Estimates for ideal, clean interfaces

1. Pm-3n Nb3Au(111) on F-43m ZnS(111)B: estimated r²SCAN+rVV10 (remark: this method failed a lab check: work of separation) W_sep 2.38 J/m2
2. orthorhombic V2C(110) with a tetragonal In(001) overlayer: estimated r²SCAN+rVV10 W_sep 3.32 J/m2
3. cubic CaSe(100) with a monoclinic CoGe(110) overlayer: estimated r²SCAN+rVV10 (remark: this method failed a lab check: work of separation) W_sep 0.84 J/m2
4. P4/nmm Ta2Se(001) on Pm-3n V3Sn(100): estimated r²SCAN+rVV10 W_sep 1.66 J/m2
5. P63/mmc Mg(0001) on I41/amd BaCu2O2(001): estimated r²SCAN+rVV10 (remark: this method failed a lab check: work of separation) W_sep 1.28 J/m2
6. monoclinic CuNbO3(110) with an orthorhombic WTe2(001) overlayer: estimated r²SCAN+rVV10 (remark: this method failed a lab check: work of separation) W_sep 0.45 J/m2
7. hexagonal Sr(0001) with a cubic CoAl(110) overlayer: estimated r²SCAN+rVV10 W_sep 2.11 J/m2
8. P-3m1 Ni2In3(0001) on Fm-3m Pb(111): estimated r²SCAN+rVV10 W_sep 1.42 J/m2